crystal, method, remark, predicted optical band gap (Tauc) [eV]
Se75Ga13B12 glass, ML-r2SCAN with HSE06's shift, a learned potential made the glass; this method failed a lab check, 1.5
amorphous La66Sb34 oxide, ML-r2SCAN with HSE06's shift, a learned potential made the glass; this method failed a lab check, 4.2
"Al2O3-Sc2O3-P2O5 glass (35 mol% Sc2O3 and 11 mol% P2O5, balance Al2O3)", ML-r2SCAN with HSE06's shift, a learned potential made the glass; this method failed a lab check, 5.9
"SrO-HfO2 glass (40 mol% HfO2, balance SrO)", ML-r2SCAN with HSE06's shift, a learned potential made the glass; this method failed a lab check, 5.0
glassy Bi67Si16Ge12As5, ML-r2SCAN with HSE06's shift, a learned potential made the glass; this method failed a lab check, 0.7
amorphous Si66Co34 oxide, ML-r2SCAN with HSE06's shift, a learned potential made the glass; this method failed a lab check, 4.5
Sn50Te27In23 glass, ML-r2SCAN with HSE06's shift, a learned potential made the glass; this method failed a lab check, 0.3
"GeO2-WO3 glass (42 mol% WO3, balance GeO2)", ML-r2SCAN with HSE06's shift, a learned potential made the glass; this method failed a lab check, 4.4
Se60Ge21As19 glass, ML-r2SCAN with HSE06's shift, a learned potential made the glass; this method failed a lab check, 1.6
Zr0.67Hf0.33O2 glass, ML-r2SCAN with HSE06's shift, a learned potential made the glass; this method failed a lab check, 5.1
amorphous Si65Co16Fe10Y9 oxynitride with 6% N, ML-r2SCAN with HSE06's shift, a learned potential made the glass; this method failed a lab check, 4.7
"P2O5-HfO2 glass (33.3 mol% HfO2, balance P2O5)", ML-r2SCAN with HSE06's shift, a learned potential made the glass; this method failed a lab check, 6.7
Sn0.66Ti0.2Zr0.14O0.35N1.1 glass, ML-r2SCAN with HSE06's shift, a learned potential made the glass; this method failed a lab check, 2.1
amorphous Ge32Sb8La60, ML-r2SCAN with HSE06's shift, a learned potential made the glass; this method failed a lab check, 2.0
amorphous Si48Hf27Ga25 oxynitride with 50% N, ML-r2SCAN with HSE06's shift, a learned potential made the glass; this method failed a lab check, 3.9
amorphous Ge45Sn13Te42, ML-r2SCAN with HSE06's shift, a learned potential made the glass; this method failed a lab check, 0.3